Surrogate-model predictions

AlN, zirconium-phosphorus pair (Zr_{Al}–P_{Al}) / ML-estimated HSE (remark: shallow levels aren't counted) / transition level below conduction band (+1/0) 1.31 eV
o-HfO2 [Pca21, no. 29], nickel-fluorine pair (Ni_{i}–F_{O}) / estimated HSE (remark: shallow levels aren't counted) / transition level below conduction band (-1/-3) 0.61 eV
4H-SiC [P63mc, no. 186], cadmium-barium pair (Cd_{Si}–Ba_{Si}) / surrogate HSE (remark: shallow levels aren't counted) / transition level below conduction band (-3/-4) 0.24 eV